{"formula": "monolayer Sb2Te3/Bi(01-12)", "xc": "ML-r²SCAN+rVV10 with HSE06 band edges", "remark": "this method failed a lab check", "electron barrier [eV]": -0.15}
{"formula": "SrCu2GeSe2S2", "sg": "P3_121", "case": "temperature: 300", "xc": "ML-r2SCAN", "mean lattice thermal conductivity with one isotope of each element at 300 K by the Boltzmann equation in r2SCAN [W/(m K)]": 1.32}
{"formula": "YCo2NiPd4", "sg": "R-3m", "xc": "ML-r2SCAN", "plasma frequency [eV]": 3.87}
{"formula": "VAu6In", "sg": "P4/mmm", "case": "(110) surface", "xc": "ML-r2SCAN", "surface energy [J/m²]": 1.01}
{"formula": "Li2Ba3Mg3Ca2B6P12(11-20) surface", "sg": "R-3m", "xc": "ML-r2SCAN", "surface energy [J/m²]": 0.72}
{"formula": "β-Al1.25In0.25Ga0.5O3/β-Al0.75Ga1.25O3 heterostructure, strained to β-AlGaO3 (010)", "xc": "an ML model of a dielectric-dependent hybrid + SOC", "remark": "this method failed a lab check", "hole barrier from the first layer into the second [eV]": -0.15}
{"formula": "Pd3BeAl2", "sg": "Cmmm", "xc": "ML-PBEsol", "shear modulus [GPa]": 54}
{"formula": "MgAgSn3", "sg": "I4mm", "case": "(112) surface", "xc": "an ML model of the study of adsorption in HSE06 (starting from r²SCAN's structures)", "adsorption energy of OH by HSE06 [eV]": -0.55}
{"formula": "CsInSb4", "sg": "Pnma", "case": "temperature: 300", "xc": "ML-r2SCAN", "mean lattice thermal conductivity with one isotope of each element at 300 K by the Boltzmann equation in r2SCAN [W/(m K)]": 1.22}
{"formula": "RbNdS2", "sg": "R-3m", "case": "(10-11) surface, from the bulk band edges", "xc": "ML-r2SCAN", "remark": "4f levels left out", "ionization potential [eV]": 4.59}
{"formula": "ZnGeO3", "sg": "R-3", "case": "interstitial B", "xc": "an ML model of the study of a defect (r²SCAN, against HSE06's band edges, with one trapped carrier's self-interaction removed)", "remark": "further charges may be stable", "defect's formation energy in mid-gap, under the growth that favours it [eV]": 0.31}
{"formula": "KAgAl2Cl8", "sg": "R-3", "xc": "ML-HSE06", "predicted band gap [eV]": 5.45}
{"formula": "non-crystalline Al2O3-doped SnO2 (3.6 mol% Al2O3)", "xc": "ML-r²SCAN with HSE06's shift", "remark": "a learned potential made the glass; this method failed a lab check", "predicted Tauc gap [eV]": 2.24}
{"formula": "MgAg(100) on a TiO(20-1) substrate", "xc": "ML-r²SCAN+rVV10", "remark": "this method failed a lab check", "work of separation [J/m²]": 1.66}
{"formula": "Hf(SO3)2(011) surface", "sg": "P2_1/c", "xc": "ML-r2SCAN", "ionization potential [eV]": 7.24}
{"formula": "CdAlSbTe", "sg": "R3m", "case": "Si_{Al}", "xc": "ML-HSE06", "remark": "further charges may be stable", "transition level above valence band (+1/0) [eV]": 1.60}
{"formula": "CuCrO2(11-20)/ZnO(11-20) junction", "xc": "ML-r²SCAN+rVV10 with HSE06 band edges", "valence offset (film less substrate) [eV]": 1.23}
{"formula": "non-crystalline In2O3-B2O3-La2O3 (32 mol% B2O3 and 16 mol% La2O3, balance In2O3)", "xc": "ML-r²SCAN+rVV10", "remark": "a learned potential made the glass", "formation energy [eV/atom]": -2.40}
{"formula": "MoRh3/GaSb(110) Schottky junction", "xc": "ML-r2SCAN", "interface energy [J/m²]": 0.40}
{"formula": "non-crystalline TiO2/La2O3-doped SiO2 (3.1 mol% TiO2 and 2 mol% La2O3)", "xc": "ML-HSE06", "remark": "a learned potential made the glass", "predicted gap with tail states [eV]": 5.66}
{"formula": "K dissolved in Mo at 700 K", "xc": "ML-r2SCAN", "free energy of segregation to grain boundaries [eV]": -2.26}
{"formula": "MgSe/In0.5Al0.5As0.0625Sb0.9375 heterostructure, strained to InP (001)", "xc": "ML-HSE06 + SOC", "remark": "this method failed a lab check", "electron barrier from the first layer into the second [eV]": -0.08}
{"formula": "Y3NiGa", "sg": "Fmmm", "xc": "ML-r2SCAN", "predicted band gap [eV]": 0.00}
{"formula": "Y3Ge5 on ZnO(000-1)", "xc": "ML-r2SCAN", "interface energy [J/m²]": -3.99}